Estimates, from a fitted model

Columns: ML-estimated band gap [electron-volts]; ML-estimated rigidity [gigapascals]
Sr2MgGe2S7 [P-421m]: 3.26, 21
V0.05Mg0.95F2: 6.94, 53
Lu2Si0.4Ge0.6Te5: 0.58, 20
Ce2.3Tm0.7S4: 1.03, 36
K0.469Li0.201CoO2: 1.03, 29
Mg2VN3: 2.48, 62
AgGa0.46In0.54Te2: 1.12, 16
Tm3GaSnPtN6: 1.76, 90
EuDyTe3: 0.72, 21
Ca2Sc0.95Y0.05SbO6: 3.82, 90
Na3Ca6Ge6N13: 3.14, 62
Al2GeTe: 1.64, 30
Te0.94S0.06: 0.44, 15
Cs4Ge3Se14: 1.97, 7.1
Sr2Ca5Zn2N6: 1.71, 41
LuB(SbO4)2: 3.54, 61
BaTbV2B5O15: 3.13, 37
Rb2Tb2Ag7PS10: 1.98, 16
CsInBr4: 3.91, 5.1
Cs2SnI2Cl4: 2.51, 5.4
NaAl2AgSe4: 2.75, 14
CuGa0.3In0.7Te2 [I-42d]: 1.07, 21
ErH3: 2.55, 56
Gd2I3N: 3.06, 15
Cu3P0.6S4Sb0.4 [I-42m]: 1.61, 31
Rb5As3Ge [Pnma]: 1.01, 8.0
Cd0.97V0.03Te: 1.48, 14
Na0.1Ag0.9F: 2.98, 13
CsSrH3: 4.52, 14
CaH2Br2O7: 5.12, 18
Zr0.8Hf0.2S2: 1.71, 25
Al2SnS6Ge [Fdd2]: 2.22, 17